Estimates, from a fitted model

# ML-estimated enthalpy of formation ΔH_f [eV/atom]; ML-estimated volume per atom [Å³]
O3 Pu1 Sr1: -3.45 15.48
Cr2 Li2 O8 S1 Th1: -2.55 11.43
Nb2 Th1: -0.02 22.8
N5 Pr5 S4 Se2 Th3: -2.17 21.8
Np1 S3: -1.34 21.9
Cs2AgAmCl6: -2.09 31.0
O3 Sr1 Th1: -3.67 16.70
Cu3 U1: -0.02 15.60
Ac1 Br6 Yb1: -2.24 31.5
Cr2 Th1: 0.04 18.72
F4 Pa1: -4.04 14.21
Pu3 Si1: -0.51 22.4
H4 O10 Pb1 U2: -2.06 12.92
B6 Co12 U1: -0.30 9.74
ThO: -3.09 16.29
Ge1 Np1: -0.53 22.7
UAg2: 0.06 20.7
Pa1 S4: -1.29 22.9
Ge2 Th1: -0.62 22.9
Ac2 Cl24 Cu3 Pt3: -1.15 25.9
U5Pb3: -0.13 27.3
Mn4 Ni8 Th1: -0.25 13.31
Pb3 Th5: -0.49 30.7
Am1 Br3: -2.00 29.6